Crystal; Symmetry; Method; Remark; Top optical phonon [cm-1]
CaCoNpO6; P-31c; ML-HSE06; without LO-TO splitting; 751